According to ML-r2SCAN, a largely disordered Zr₃Ca gate on amorphous HfO₂, with 4.5 O/nm² at the interface (remark: a learned potential made the glass; this method failed a lab check) has an EWF of 3.40 eV.

At the ML-r2SCAN+U level, Mn₄Co₂TeW₂O₁₈ (space group P4₂/mnm) shows a hole effective mass of 5.2 m₀.

According to ML-r2SCAN with hybrid band edges, amorphous Ta0.9Hf0.1O2.45 on monolayer WSe2 (remark: a learned potential made the glass; this method failed a lab check) has an electron tunneling barrier of 0.32 eV.

According to ML-r2SCAN, Hf₂TiMo₆N₆ (space group Amm2) (remark: without LO-TO splitting) has a top zone-centre optical mode of 638 cm^-1.

At the ML-HSE06 + SOC level, GaAs0.0625Sb0.9375/InN0.375Sb0.625 on InP(001) (remark: this method failed a lab check) shows a conduction band offset E_c(second layer) − E_c(first layer) of -0.62 eV.

According to ML-r2SCAN+rVV10, the bismite-structured Bi₂O₃(1̄01)–Cu(111) interface (remark: this method failed a lab check) has an interfacial cleavage energy of 0.80 J m⁻².

According to ML-r2SCAN+rVV10, the (01-1) surface of Li2ZnSiSSe3 (space group P1) has a specific surface energy of 0.52 J m⁻².

According to ML-r2SCAN, MgZr₄Sn (space group P4/mmm) has a shear modulus of 35.5 GPa.

At the ML-r2SCAN+U, with HSE06's ε∞ level, Fe₃OF₅ (space group Pmn2₁) shows an ε_s of 9.4.

At the ML model of a learned potential level, amorphous Al48La40Si7Ta5 oxide shows a mass density ρ_m of 4.77 g/cm^3.

According to ML-r2SCAN, a Li₂TbBO₄(102) slab (space group I4̄2m) has a specific surface energy of 1.09 J m⁻².

According to ML-r2SCAN+rVV10 with HSE06 band edges, a cubic BaF₂(110)/cubic GaAs(100) heterostructure, fit 2 has a valence band offset E_v(film) − E_v(substrate) of -5.66 eV.

According to ML-r2SCAN, Zr₆Sc₁₄Zn₃C₇N₉ (space group Pmmn) has a predicted VBM–CBM gap of 0.00 eV.

At the ML-r2SCAN level, AgPbP3O9 (space group P-1) (at 300 K) shows an isotopically pure lattice thermal conductivity of 0.91 W/(m K).

At the ML-r2SCAN level, a crystalline WYN₂ gate on amorphous ZrO₂, with 7 O/nm² at the interface (remark: a learned potential made the glass) shows an unrelaxed W_sep of 3.88 J m⁻².

According to ML-r2SCAN+rVV10, CsBaNbS₄ (space group P2₁/m) has a Tr(κ_L)/3 of the isotopically pure material at 300 K (BTE, r2SCAN functional) of 0.48 W/(m K).